Q: What does ML-r2SCANh give for KSr2TaO5 (Immm)?
A: The static dielectric constant is 20.0.

Task: estimate the ML model of the study of a defect (r2SCAN+rVV10, against HSE06's band edges) result for Li_{i} in cubic ordered Mg0.25Hg0.75Se (P-43m, cubic) (remark: further charges may be stable).
Answer: defect's formation energy in mid-gap, under the growth that favours it -0.24 eV

Task: estimate the ML-r2SCAN+rVV10 with HSE06 band edges result for Pm-3m PbTiO3(100) with a P213 ZrOS(100) overlayer.
Answer: valence offset (film less substrate) 0.73 eV

Q: What does ML-r2SCAN on a learned potential's paths give for interstitial lithium diffusion in rhombohedral LiVO3 (R3c, rhombohedral) (ion charge: 1, path: the easiest)?
A: The migration barrier is 0.45 eV.

Q: What does ML-r2SCAN with HSE06's shift give for a-InSiSnOx (In:Si:Sn = 65:19:16) (remark: a learned potential made the glass; this method failed a lab check)?
A: The estimated Tauc gap is 2.60 eV.

Task: estimate the ML-r2SCAN+rVV10 result for triclinic C18H14AuBr2PS (P-1, triclinic).
Answer: electron effective mass 4.7 electron masses

Q: What does ML-r²SCAN give for Pd2RuRh2 (Fdd2)?
A: The shear modulus is 99 GPa.

Task: estimate the ML-r²SCAN result for the (012) surface of Sr2PdCa2 (Immm).
Answer: surface energy 0.47 J/m²

Q: What does ML-HSE06 give for the (0001) rhombohedral BaSi4(PO4)6 surface (R-3, rhombohedral) (from the bulk band edges)?
A: The ionization energy is 9.19 eV.

Q: What does ML-r2SCAN+D3 give for a-Ge–As–Te–Se (7 at.% Ge, 33 at.% As, 50 at.% Te and 10 at.% Se) (remark: a learned potential made the glass)?
A: The formation energy is 0.08 eV/atom.

Task: estimate the ML-GW (G0W0@r2SCAN) result for triclinic Sb(N3)3 (P-1, triclinic).
Answer: estimated band gap 4.58 eV

Q: What does ML-r2SCAN+rVV10 give for Ga2TcIO10 (P-1)?
A: The shear modulus is 41.4 GPa.

Q: What does an ML model of a dielectric-dependent hybrid with spin–orbit coupling give for the LaScO3–Pb0.5Sr0.5SnO3 heterointerface, strained to SrTiO3 (001) (remark: this method failed a lab check)?
A: The electron barrier from the first layer into the second is -2.40 eV.

Q: What does ML-r²SCAN give for trigonal La20Y5Zn2Ag3 (P-3m1, trigonal)?
A: The formation energy is -0.06 eV per atom.

Task: estimate the ML-r²SCAN result for the (110) surface of Nb2WO3 (P4/mmm).
Answer: work function 3.65 eV

Task: estimate the ML-r²SCAN result for the (0001) rhombohedral Nb3Si5 surface (R-3m, rhombohedral).
Answer: surface energy 2.01 J/m²

Q: What does ML-r2SCAN+U+rVV10 give for Na3Cr2Cl9 (P63/mmc) (remark: without LO-TO splitting)?
A: The highest zone-center phonon is 381 cm⁻¹.

Task: estimate the ML-r2SCAN+rVV10 result for amorphous Se61Mg30B9 oxide (remark: a learned potential made the glass).
Answer: density 3.85 g/cm³

Q: What does ML-r²SCAN give for tetragonal BaCaAg2S2F2 (P4mm, tetragonal)?
A: The hole mass is 1.24 m_e.

Q: What does ML-r2SCAN+rVV10 give for a-Zn–Te–Se (24 at.% Zn, 36 at.% Te and 40 at.% Se) (remark: a learned potential made the glass)?
A: The Young's modulus is 24.2 GPa.

Q: What does ML-r2SCAN with HSE06's shift give for a-NbBaTiOx (Nb:Ba:Ti = 45:34:21) (remark: a learned potential made the glass; this method failed a lab check)?
A: The estimated Tauc gap is 4.54 eV.

Q: What does ML-r2SCAN+rVV10 give for tetragonal BaYb7WO10F9 (I4/mmm, tetragonal)?
A: The mean lattice thermal conductivity with one isotope of each element at 300 K by the Boltzmann equation in r2SCAN is 3.9 W/(m K).

Task: estimate the ML-r2SCAN+rVV10 result for neutral V_{O} in tetragonal C10H12N2O3S (P4mm, tetragonal) (under oxygen-rich conditions).
Answer: formation energy 1.88 eV

Task: estimate the ML-r2SCAN+rVV10 result for the (120) orthorhombic ZnSeO4 surface (Pmn21, orthorhombic).
Answer: surface energy 0.63 J/m²

Q: What does an ML model of the study of adsorption in HSE06 (starting from r2SCAN's structures) give for the (10-1) surface of ZrRh2Pt8 (C2/m)?
A: The adsorption energy of S by HSE06 is -2.04 eV.

Task: estimate the ML-r2SCAN on a learned potential's paths result for O migration by the vacancy mechanism in BeTa4O11 (P6322) (charge: -2, path: the easiest).
Answer: migration barrier 0.69 eV

Task: estimate the ML-r²SCAN result for Si(111) contacted by BaSi6, with interfacial N.
Answer: interface energy -0.58 J/m²

Q: What does ML-r²SCAN give for rhombohedral Bi2MgSe4 (R-3m, rhombohedral)?
A: The static dielectric constant is 42.1.

Task: estimate the ML-r2SCAN+rVV10 with HSE06 band edges result for Pn-3m Ag2O(111) with a Fdd2 Sr3As4(110) overlayer.
Answer: valence offset (film less substrate) 0.61 eV

Q: What does ML-r2SCAN+rVV10 with HSE06 band edges give for P4/mmm CuAu(001) on F-43m InAs(110) (remark: this method failed a lab check)?
A: The electron barrier is -0.30 eV.

Q: What does an ML model of a calculation of effective masses (r2SCAN on HSE06's structure, without spin-orbit coupling) give for NaPtPS2 (P21/c)?
A: The mean hole mass is 1.34 mₑ.

Q: What does ML-r2SCAN+rVV10 give for tetragonal C18H6I2N2Fe2 (P41, tetragonal)?
A: The hole mass is 15.6 m_e.